Estimated by a model fitted to DFT

Calculations on a Hf_Al-Ni_Al pair in sapphire (Al2O3) with ML-estimated HSE06 hybrid DFT (remark: shallow levels aren't counted) yield a (+1/+2) thermodynamic transition level above the valence band edge of 0.61 eV.
Calculations on a Li_Hf-Mg_Hf pair in HfO2 in Pca21 with surrogate HSE06 hybrid DFT (remark: shallow levels aren't counted) yield a (-1/0) thermodynamic transition level above the valence band edge of 1.21 eV.
With ML-estimated HSE06 hybrid DFT, we obtain for a S_C-Te_Si pair in 4H-CSi (remark: shallow levels aren't counted) a (0/+1) thermodynamic transition level above the valence band edge of 2.67 eV.
With ML-HSE06 hybrid DFT, we obtain for a W_Ga-Be_i pair in GaN (remark: shallow levels aren't counted) a (+2/+3) thermodynamic transition level above the valence band edge of 1.64 eV.